{"compound": "orthorhombic ErNiSi2", "space_group": "Cmcm, No. 63", "method": "ML-r2SCAN", "average sound velocity [km s⁻¹]": 3.46}
{"compound": "tetragonal TmBi2O4I", "space_group": "P4/mmm, No. 123", "method": "ML-r2SCAN", "average sound velocity [km s⁻¹]": 2.46}